Properties predicted by machine learning for real and hypothetical materials (not first-principles results)

Calculations on Pd21Os20Hg5Se14 (P-1, #2) with ML-r2SCAN meta-GGA yield a plasma energy ħω_p of 1.79 eV.
Calculations on LaP2O2N3 (P21/c) with ML-HSE06 hybrid DFT yield a predicted bandgap of 5.10 eV.
With ML-r2SCAN meta-GGA, we obtain for a Cu2As contact to Si(111), with Al segregated at the interface an interfacial energy of 0.16 J/m2.
Calculations on melt-quenched amorphous niobium tin bismuth oxide (Nb0.38Sn0.33Bi0.29O2.045) with ML-r²SCAN+rVV10 (remark: a learned potential made the glass) yield an elastic modulus of 77 GPa.
Calculations on AsSN3F2 (P-1, #2) with ML-HSE06 hybrid DFT yield a predicted bandgap of 4.18 eV.
Calculations on ThMnTe3 (Cmcm, #63) with ML-r²SCAN+rVV10 yield a mh* of 0.42 m₀.
Calculations on the ZnO(11-20) [P6_3mc]/CuAlTe2(110) [I-42d] heterojunction with ML-r²SCAN+rVV10 with HSE06 band edges yield a valence band discontinuity ΔEv (positive if higher in ZnO) of -2.03 eV.
With ML-r²SCAN+rVV10 with HSE06 band edges, we obtain for substitutional Ge on the Se site (GeSe) in In3AgP2Se2 (P-4m2, #115) (remark: further charges may be stable) a (-/0) acceptor level above the valence band of 0.81 eV.
With ML-r²SCAN+U+rVV10, we obtain for a (0 1 1) slab of K2Pt(CO3)2·4H2O (P2_1/c, #14) (from the bulk band edges) an ionisation energy of 5.34 eV.
Calculations on C5H7BrO2 (P2_12_12_1, #19) with ML-r²SCAN+rVV10 yield a ΔEf of -0.30 eV/atom.
Calculations on MnCsF4 (P4/n, #85) with ML-r²SCAN+U yield an average electron effective mass of 4.2 m₀.
With ML-r2SCAN meta-GGA, we obtain for a (1 1 0) slab of Ir2MgO4 (Cmce, #64) a γ_surf of 1.52 J/m2.
Calculations on a dilute Ba dopant in calcium (P6_3/mmc, #194) with ML-r2SCAN meta-GGA yield a solution energy referenced to the solute's elemental chemical potential of 0.55 eV.
With ML-r²SCAN+U, we obtain for Sn2WO6 (P1, #1) a mh* of 2.26 m₀.
With ML-DD-RSH-CAM, we obtain for substitutional vanadium on the Sn site in SnMoS3 (Pnma, #62) (remark: further charges may be stable) a (-/0) acceptor level above the valence band of 0.87 eV.
Calculations on MoFeCsO5 (Cmcm, #63) with ML-HSE06 hybrid DFT yield a predicted bandgap of 3.89 eV.